crystal & symmetry & case & functional & result \\
\hline
Cr$_5$Sb$_2$As$_3$O$_{20}$ & P3 & - & ML-r2SCAN meta-GGA & static relative permittivity 11.3 \\
SrSc$_2$S$_4$ & Pnma & (100) surface plane, from the bulk band edges & ML-HSE06 hybrid DFT & ionization potential (IP) 5.10 eV \\